Machine-learning estimates, not calculations

compound	space group	case	method	remark	result
crystalline InGaZnO4, with Ga and Zn ordered in rows	-	Be on Ga's site next to interstitial F	estimated HSE06	shallow levels aren't counted	-1/-2 thermodynamic level (from VBM) 1.8 eV
monoclinic ZrO2	-	single Ca atom replacing Zr immediately neighbouring the Mn_Zr substitutional defect	ML-estimated HSE06	shallow levels aren't counted	ε(+2/+1) referenced to the valence band edge 0.48 eV
diamond cubic Si	Fd-3m	Pd_Si-Mn_i complex	ML-predicted HSE06	shallow levels aren't counted	E(0/-1) − E_VBM 0.99 eV
hexagonal La2O3	-	As_La-Ta_La pair	surrogate HSE06	shallow levels aren't counted	energy of the -3/-4 transition above the valence band top 4.69 eV
wurtzite GaN	P63mc	Te on N's site next to Te on N's site	ML-HSE06	shallow levels aren't counted	+3/+2 thermodynamic level (from VBM) 0.05 eV
α-quartz SiO2	-	single O vacancy adjacent to one Li atom in an interstitial position	estimated HSE06	shallow levels aren't counted	0/-1 level relative to the VBM 6.63 eV
zinc-blende AlAs	F-43m	nearest-neighbor pair of Zn at an Al site and a Na atom occupying an Al site	surrogate HSE06	shallow levels aren't counted	location of ε(-1/-2) above the valence band edge 0.79 eV
4H-SiC	P63mc	single Zn atom replacing C as a nearest neighbour of an extra C atom between lattice sites	ML-predicted HSE06	shallow levels aren't counted	E(+2/+1) − E_VBM 1.04 eV